In place of calculations or measurements, all entries below give a machine-learned model's estimate of what the named method would yield. Some random noise has been added.

The ML-HSE06 prediction for the sequential binding energy (energy with which the preformed neutral cluster holds one further neutral interstitial) of an extra S atom between lattice sites added to the S4V complex in diamond-cubic Ge (Fd-3m) is about 2.2 eV.
Note on the N_i–N_i complex in diamond cubic elemental silicon (#227): binding energy (positive if they attract) (between neutral defects) with ML-HSE06 is 0.82 eV.
As for a Zr_Ge-O_Ge pair in zinc-blende Si₀.₅Ge₀.₅ (F4̄3m, chemically ordered alloy), the binding energy Eb for neutral defects (positive means attraction) with ML-HSE06 comes out at 2.01 eV.
[ML-HSE06] The complex binding energy (neutral pair from neutral constituents, positive = bound) for the Mo-Au pair (Mo_i–Au_i) in Si is 0.91 eV.
Method: ML-HSE06; property: binding energy (neutral pair from neutral constituents, > 0 is attractive); structure: an Y_Si-Ba_Si pair in diamond cubic Si (Fd-3m, No. 227); value: 2.27 eV.
